melt-quenched amorphous W₃₂Ni₄₄P₁₃Nb₁₁ by ML-r²SCAN (remark: a learned potential made the glass; the modulus is about 15% above a fully relaxed glass's) → Young's modulus E 180 GPa
glassy 81.7SiO₂–18.3Ga₂O₃ (mol%) by ML-r2SCAN+rVV10 (remark: a learned potential made the glass) → Young's modulus E 63 GPa
glassy Si₀.₇₅B₀.₂₅O₁.₂₇₂N₀.₄₀₂ by ML-r2SCAN+rVV10 (remark: a learned potential made the glass) → Young's modulus E 84 GPa
glassy Al₀.₅₃Sc₀.₄₇O₀.₆₇₃N₀.₅₅₁ by ML-r2SCAN+rVV10 (remark: a learned potential made the glass) → Young's modulus E 160 GPa